Estimates for ideal, clean interfaces

{"compound": "P63/mcm Hf5Si3(10-11)/Fm-3m silver(110)", "method": "surrogate r2SCAN+rVV10", "work per unit area to separate the interface into two free surfaces [J/m²]": 2.74}
{"compound": "Co(0001) on MoN(10−10) (δ-MoN structure)", "method": "surrogate r2SCAN+rVV10", "remark": "this method has passed no lab check, and failed one on pairs that react", "reversible work per unit area to separate the interface into two free surfaces [J/m²]": 3.08}
{"compound": "Pm-3n Nb3Te(110) on I-4 Cu2ZnSnS4(100)", "method": "surrogate r2SCAN+rVV10", "remark": "this method failed a lab check: work of separation", "work per unit area to separate the interface into two free surfaces [J/m²]": 3.66}
{"compound": "Im-3m V(110) on P63/mmc Ru(10-11)", "method": "surrogate r2SCAN+rVV10", "work per unit area to separate the interface into two free surfaces [J/m²]": 6.08}